Estimated by a model fitted to DFT

Ti<sub>8</sub>C<sub>5</sub>(01-12)/MgSe(100) / ML-predicted r2SCAN+rVV10 (remark: this method failed a lab check: work of separation) / work of separation: 1.07 J m⁻²
NbRh<sub>3</sub>(111)/YB<sub>2</sub>(10-11) / ML-predicted r2SCAN+rVV10 / work of separation: 3.88 J m⁻²
Ti<sub>2</sub>N(111)/Ta<sub>2</sub>B(101) / ML-predicted r2SCAN+rVV10 / work of separation: 4.21 J m⁻²
Bi(01-12)/VB<sub>2</sub>(10-12) / ML-predicted r2SCAN+rVV10 / work of separation: 2.26 J m⁻²
PtGe<sub>2</sub>(110)/KO(010) / ML-predicted r2SCAN+rVV10 (remark: this method failed a lab check: work of separation) / work of separation: 0.46 J m⁻²
CuInO<sub>2</sub>(11-20)/tetragonal BaTiO<sub>3</sub>(110) / ML-predicted r2SCAN+rVV10 / work of separation: 1.46 J m⁻²
HfSe<sub>2</sub>(0001)/LaN(100) / ML-predicted r2SCAN+rVV10 / work of separation: 0.74 J m⁻²
RuAl(110)/Ti-ended Ti<sub>5</sub>Si<sub>3</sub>(10−11) stack / ML-predicted r2SCAN+rVV10 (remark: this method has passed no lab check, and failed one on pairs that react) / work of separation: 4.11 J m⁻²
Nb(110)/MoB(110) stack / ML-predicted r2SCAN+rVV10 (remark: this method has passed no lab check, and failed one on pairs that react) / work of separation: 4.36 J m⁻²
Mo<sub>3</sub>Ge(110)/Nb<sub>3</sub>Al<sub>2</sub>C(100) / ML-predicted r2SCAN+rVV10 / work of separation: 4.91 J m⁻²
SrSn<sub>2</sub>As<sub>2</sub>(0001)/SrCaGe(001) / ML-predicted r2SCAN+rVV10 (remark: this method failed a lab check: work of separation) / work of separation: 0.7 J m⁻²
YSi(010)/Mg<sub>4</sub>Ta<sub>2</sub>O<sub>9</sub>(0001) / ML-predicted r2SCAN+rVV10 (remark: this method failed a lab check: work of separation) / work of separation: 1.27 J m⁻²
NiAl(110)/Hf-ended HfB<sub>2</sub>(0001) stack / ML-predicted r2SCAN+rVV10 (remark: this method has passed no lab check, and failed one on pairs that react) / work of separation: 4.19 J m⁻²
Hf(0001)/GaPO<sub>4</sub>(01−12) stack / ML-predicted r2SCAN+rVV10 (remark: this method failed a lab check: a work of adhesion's change between two substrates) / work of separation: 2.59 J m⁻²
Pm-3m PdCu3(100) on Fm-3m PaAs(100) / ML-predicted r2SCAN+rVV10 / work of separation: 2.87 J m⁻²
PaAs<sub>2</sub>(001)/PtGe(001) / ML-predicted r2SCAN+rVV10 / work of separation: 1.51 J m⁻²
Mn<sub>2</sub>Au(001)/NaInS<sub>2</sub>(10-11) / ML-predicted r2SCAN+rVV10 (remark: this method failed a lab check: work of separation) / work of separation: 1.37 J m⁻²
Pm-3m LaSn3(111) on Pm-3m KMnF3(111) / ML-predicted r2SCAN+rVV10 (remark: this method failed a lab check: work of separation) / work of separation: 1.1 J m⁻²
TiB<sub>2</sub>(10-12)/NiSi(111) / ML-predicted r2SCAN+rVV10 / work of separation: 4.21 J m⁻²
ZnAl<sub>2</sub>S<sub>4</sub>(100)/RbBr(100) / ML-predicted r2SCAN+rVV10 / work of separation: 0.27 J m⁻²
KI(100)/Sr<sub>2</sub>GeSe<sub>4</sub>(010) / ML-predicted r2SCAN+rVV10 / work of separation: 0.3 J m⁻²
P63mc MoN(10-11) on P6/mmm YGa2(0001) / ML-predicted r2SCAN+rVV10 / work of separation: 3.31 J m⁻²
Fm-3m La(111) on Fm-3m Co2MnSi(111) / ML-predicted r2SCAN+rVV10 / work of separation: 3.69 J m⁻²